Task: estimate the ML-r2SCAN meta-GGA result for a (001)-oriented surface of ZrVSe (P4/nmm).
Answer: adsorption energy of F by r2SCAN 0.55 eV

Task: estimate the ML-r2SCAN meta-GGA result for Li2Be2Si4SnO13 (P2/m) (evaluated at temperature T = 300 K).
Answer: isotopically pure lattice thermal conductivity 6.1 W/(m K)

Q: What does ML-r2SCAN meta-GGA give for Pd3In3Dy3Ba2 (P4/mbm)?
A: The resistivity at 300 K is 98 μΩ cm.

Task: estimate the ML-r²SCAN+U result for NiCaSiO6 (C2).
Answer: energy of formation -2.04 eV per atom

Q: What does ML-r2SCAN meta-GGA give for Ru4Ge3Si (R3)?
A: The estimated band gap is 0.18 eV.

Task: estimate the ML-r2SCAN meta-GGA result for TiNb2Se4S2 (P3m1).
Answer: estimated band gap 0.00 eV

Task: estimate the ML model of a learned potential result for Ge17Si8S36Te39 glass.
Answer: density 3.85 g/cm³

Task: estimate the ML-r²SCAN+rVV10 result for 1L ZrNCl supported on NiSi2(111).
Answer: unrelaxed work of separation 0.27 J/m²

Q: What does ML-r²SCAN+U give for MgFeNiPO6 (C2/m) (at 300 K)?
A: The isotopically pure lattice thermal conductivity is 8.2 W/(m K).

Q: What does ML-r2SCAN meta-GGA give for the InP(100)–Ti3Rh5 interface?
A: The interface energy is 0.41 J/m².

Q: What does ML-r2SCAN meta-GGA give for amorphous Al54B21Si20Ba5 oxynitride with 34% N (remark: a learned potential made the glass)?
A: The static dielectric constant is 8.0.

Q: What does ML-r2SCAN meta-GGA give for glassy Fe68Zr22Ta10 (remark: a learned potential made the glass)?
A: The density is 8.54 g/cm³.

Q: What does ML-r²SCAN with hybrid band edges give for the interface between a-Sc0.8Hf0.2O1.6 and 1L WS2 (remark: a learned potential made the glass; this method failed a lab check)?
A: The electron barrier is 2.29 eV.

Task: estimate the ML-HSE06 hybrid DFT result for CaSmCuO3Cl (P4/nmm).
Answer: electronic permittivity 4.16

Q: What does ML-r2SCAN meta-GGA give for RbSbSiO5 (Pna21)?
A: The bulk modulus is 97 GPa.

Task: estimate the ML-HSE06 hybrid DFT result for neutral Vac_{O} in trisilver arsenate (Ag3AsO4) (P-43n) (O-rich).
Answer: defect formation energy 1.68 eV

Q: What does ML-r2SCAN meta-GGA give for amorphous Co71B13P12Cr4 (remark: a learned potential made the glass)?
A: The formation energy is -0.05 eV/atom.

Task: estimate the ML-HSE06 hybrid DFT result for the (10-1) surface of Cu3InTiTe4 (P21/m) (from the bulk band edges).
Answer: ionization potential 4.76 eV

Task: estimate the ML-r²SCAN+rVV10 result for C20H12CaCl3O3 (P-1).
Answer: mean electron mass 5.3 electron masses

Q: What does ML-HSE06 hybrid DFT give for ErO2H2I (P21/m)?
A: The electronic permittivity is 3.86.

Q: What does ML-r²SCAN+rVV10 with HSE06 band edges give for the HfSiO4(100)–V(110) interface?
A: The electron barrier is 2.39 eV.

Q: What does ML-r2SCAN meta-GGA give for CaY3Mg6Rh2 (P63mc)?
A: The shear modulus is 23.2 GPa.

Q: What does ML-r²SCAN+rVV10 with HSE06 band edges give for F_{Se} in Zn3SSe2 (Cc) (at the allowed chemical potentials that minimize its formation energy) (remark: further charges may be stable)?
A: The formation energy with Fermi level in mid gap is 1.15 eV.

Task: estimate the ML-r²SCAN with HSE06 band edges result for H_{i} in InCa6N5 (P63/mcm) (at the allowed chemical potentials that minimize its formation energy) (remark: further charges may be stable).
Answer: formation energy with Fermi level in mid gap -0.35 eV

Q: What does ML-r²SCAN+U give for PdCrIrO6 (P-31c)?
A: The energy of formation is -1.14 eV per atom.

Q: What does ML-r2SCAN meta-GGA give for Ti5Mn5Ir2 (P-6m2)?
A: The bulk modulus is 124 GPa.

Q: What does ML-r2SCAN meta-GGA give for a (0001)-oriented surface of Ta17TiC9 (R3m)?
A: The surface energy is 3.03 J/m².

Q: What does ML-r2SCAN meta-GGA give for 57La2O3–23Nb2O5–20P2O5 glass (mol%) (remark: a learned potential made the glass)?
A: The static dielectric constant is 19.0.

Task: estimate the ML-r²SCAN+rVV10 result for 1L arsenene supported on VTe2.
Answer: unrelaxed work of separation 0.26 J/m²

Q: What does ML-RPBE give for a (001)-oriented surface of Nb10Ba9O30 (P-1)?
A: The adsorption energy of C by RPBE is 4.04 eV.

Task: estimate the ML-r²SCAN+rVV10 result for CdH6C15SeS6 (R32).
Answer: mean electron mass 2.9 electron masses

Q: What does ML-r2SCAN meta-GGA give for the a-SiO2/a-HfO2 heterostructure with a ternary oxide interlayer of 75 cation% Sc and 25 cation% P (remark: a learned potential made the glass; this method failed a lab check; the HfO2 is largely crystalline)?
A: The threshold shift is -0.200 V.